Formula & Space group & System & Functional & Remark & Result \\
\hline
K5Cu3O4 & Cmc21 & - & ML-r2SCAN+U & - & m$_{e}$* 1.03 m_0 \\
Tl$_{2}$TcBr$_{6}$ & Fm-3m & - & ML-HSE06 hybrid DFT & - & estimated E$_{gap}$ 2.35 eV \\
Hf$_{6}$Zr$_{3}$N & P6$_{3}$/mcm & - & ML-r2SCAN meta-GGA & - & estimated E$_{gap}$ 0.00 eV \\
NbS$_{2}$/ML PtTe$_{2}$ contact & - & - & ML-r2SCAN+rVV10 with HSE06 band edges & this method failed a lab check & electron Schottky barrier 1.03 eV \\
Cu$_{2}$VO$_{2}$(AsO$_{4}$) & P-1 & Se$_\text{As}$ center, under the most favorable growth conditions for the defect & ML-r2SCAN with HSE06 band edges & further charges may be stable & formation energy for E$_{F}$ in the middle of the band gap 1.14 eV \\
O solute in Ni at 900 K & - & - & ML-r2SCAN meta-GGA & - & ΔG$_{seg}$ at grain boundaries -1.26 eV \\
HfO$_{2}$ with a crystalline Mo$_{3}$Re metal gate, interfacial oxygen 4.5 nm⁻² & - & - & ML-r2SCAN meta-GGA & a learned potential made the glass; this method failed a lab check & Φ$_{m}$,eff 4.37 eV \\
Au(111) [Fm-3m] deposited on InP(111)B [F-43m] & - & - & ML-r2SCAN+rVV10 & this method failed a lab check & W$_{sep}$ 1.61 J m-2 \\
Ba$_{5}$ZnO$_{6}$ & C2/m & V$_\text{Ba}$ migration, ion charge: 2, path: the easiest & ML-r2SCAN on a learned potential's paths & - & migration barrier 1.09 eV \\
Cd$_{2}$AlPN$_{4}$ & I-4 & - & ML-HSE06 with spin-orbit coupling where it matters, over all directions & - & m$_{e}$* 0.31 m_0 \\
Pb(001)/IrSi(011) & - & - & ML-r2SCAN+rVV10 & this method failed a lab check & W$_{sep}$ 1.49 J m-2 \\
SbAsO3 & P21/c & O migration by the vacancy mechanism, charge: -2, path: the easiest & ML-r2SCAN on a learned potential's paths & - & migration barrier 0.62 eV \\
SrPbMo$_{2}$O$_{8}$ & I-4 & - & ML-r2SCAN+rVV10 & - & modulus of elasticity in shear 33.6 GPa \\
AuGa–H-terminated diamond(110) interface & - & - & ML-r2SCAN meta-GGA & - & interface energy per unit area -0.21 J m-2 \\
amorphous La57As33Ta10 oxide & - & - & ML-HSE06 hybrid DFT & a learned potential made the glass & estimated bandgap energy with band tails included 5.06 eV \\
Li$_{2}$Hf$_{2}$CuO & Amm2 & (010) slab & ML-r2SCAN meta-GGA & - & workfunction 2.80 eV \\